LaH5P3 in Cmcm / ML-r2SCAN / intraband plasma frequency 2.45 eV
Ag$_3$As$_2$Cs$_7$I$_6$K$_2$ in P2 / ML-r²SCAN+rVV10 / E$_f$ -1.15 eV per atom
ScZr3N2 in Amm2, neutral N vacancy, N-rich / ML-r2SCAN / formation energy 4.19 eV
P63/mmc NbSe2(0001) on P4/nmm BaHCl(001) / ML-r²SCAN+rVV10 with HSE06 band edges (remark: this method failed a lab check) / n-type Schottky barrier 3.66 eV
Ti8AgCu3 in P4/mmm / ML-r2SCAN / rigidity modulus 59 GPa
YAg/BeTe(110) contact / ML-r2SCAN / interface energy per unit area -1.01 J m-2
CN$_2$V$_6$ in C2/m, neutral vanadium monovacancy ($\mathrm{v_{V}}$), under vanadium-rich conditions / ML-r2SCAN / formation energy 3.02 eV
FI$_2$La in I4/m / ML-r²SCAN+rVV10 / predicted VBM–CBM gap 3.00 eV